BaSiO3 in C2/c, interstitial Ag by ML-r2SCAN, against HSE06's band edges → defect's deepest level, from the nearer band edge 1.56 eV
monoclinic TbCuS2 in P21/c, Cl_i by ML-r2SCAN+rVV10, against HSE06's band edges (remark: 4f levels left out) → defect's deepest level, from the nearer band edge 0.81 eV